A machine-learned model estimated all of the following values to approximate the stated functional; they are not calculations or measurements. Some random noise has been added.

The value we adopt for the ML-estimated r²SCAN+rVV10 relaxed film-substrate work of separation of Ga(010) on polar orthorhombic hafnia-type ZrO₂(110) with a sheet density of 1.8e14 nitrogen atoms per cm² where the two meet (remark: this method failed a lab check: a work of adhesion's change between two substrates) is 1.2 J m-2.
[ML-estimated r2SCAN] The interface segregation energy (lowest-energy interface site minus semiconductor bulk site) for substitutional germanium at the Bi (arsenic type)/Si(111) interface (remark: an idealized interface) is about -0.10 eV.
In this work, the Eb (neutral defects, positive if bound) for a Na_i-Mn_Si pair in Si at the ML-estimated HSE06 level is 1.5 eV.
When a zinc self-interstitial neighboring nitrogen incorporated on the selenium sublattice in cubic ZnSe is treated with ML-estimated HSE06, the binding energy (positive if they attract) (between neutral defects) is about 3.1 eV.
The ML-estimated HSE06 value of the binding energy for neutral defects (isolated defects minus complex) for In on Si's site next to interstitial Ag in diamond cubic Si (Fd-3m) is about 1.6 eV.
The short answer is that the ML-estimated HSE06 binding energy of the complex (positive if bound) for neutral pair from neutral constituents for a Re–Sc defect pair (Re_Ca–Sc_Ca) in cubic calcium fluoride is 0.5 eV.
Method: ML-estimated r2SCAN; property: segregation energy (final minus initial energy as the dopant leaves the semiconductor interior for the best interface site); structure: an interface between BaSi and Ge(111) containing boron at an interstitial site (remark: an idealized interface); value: -2.5 eV.
For Co on Ge's site next to W on Ge's site in zinc-blende SiGe (F-43m, an ordered alloy), the binding energy Eb for neutral defects (> 0 is attractive) at the ML-estimated HSE06 level of theory is 0.3 eV.
What does ML-estimated HSE06 give for the pair binding energy for neutral pair from neutral constituents (isolated defects minus complex) of Si_P–Be_In in zinc-blende InP (#216)? 0.03 eV.
Here the association energy for neutral pair from neutral constituents (positive means attraction) for Au on Al's site next to P on As's site in zinc-blende AlAs (F-43m) is given by ML-estimated HSE06 as 0.48 eV.
Going by ML-estimated HSE06, the total binding energy (neutral cluster relative to all its separate neutral parts, positive if bound) for a complex of one vacancy and two C on adjoining lattice sites in diamond-cubic Ge (Fd-3m) should be 0.61 eV.
This section concerns a defect pair of a substitutional Mg impurity and a substitutional Cd impurity in α-germanium, whose binding energy for neutral pair from neutral constituents (energy released on pairing) in ML-estimated HSE06 is about 1.2 eV.
